Estimated by a model fitted to DFT

According to estimated HSE06, Mg on Hf's site next to interstitial Ni in HfO2 (Pca21) has a binding energy of the complex for Mg_{Hf}[−2] + Ni_{i}[−2] -> (Mg_{Hf}–Ni_{i})[−4] (energy released on pairing) of -0.12 eV. At the ML-HSE06 level, As on N's site next to Ba on Ga's site in wurtzite GaN (P63mc) shows a binding energy of the complex for As_{N}[+1] + Ba_{Ga}[+1] + 2 h⁺ -> (As_{N}–Ba_{Ga})[+4] (energy released on pairing) of 1.38 eV.